Estimates for ideal, clean interfaces

{"formula": "Pm-3n Mo3Ge(100) on R3m Sb2TeSe2(0001)", "xc": "estimated r²SCAN+rVV10", "remark": "this method failed a lab check: work of separation", "separation work [J/m^2]": 2.27}
{"formula": "I4/mcm Ni2B(110)/I4/mmm NbPd3(101) interface", "xc": "estimated r²SCAN+rVV10", "separation work [J/m^2]": 5.18}
{"formula": "P63/mmc Ru(10-10) on Cmcm CaTi2O4(001)", "xc": "estimated r²SCAN+rVV10", "separation work [J/m^2]": 2.61}
{"formula": "I4_1/a SrMoO4(001)/F-43m BeSe(100) interface", "xc": "estimated r²SCAN+rVV10", "separation work [J/m^2]": 1.18}
{"formula": "Im-3m Mo(111)/P6_3/mcm Sc5Ge3(0001) interface", "xc": "estimated r²SCAN+rVV10", "separation work [J/m^2]": 4.01}
{"formula": "Pm-3n Mo3Ga(100) on P63/m Nb3S4(10-10)", "xc": "estimated r²SCAN+rVV10", "separation work [J/m^2]": 2.49}
{"formula": "Pm-3m PrMg(110) on Im-3m Cr(110)", "xc": "estimated r²SCAN+rVV10", "separation work [J/m^2]": 2.52}
{"formula": "Pmn2_1 TaIrTe4(001)/Fm-3m Cu(111) interface", "xc": "estimated r²SCAN+rVV10", "separation work [J/m^2]": 1.08}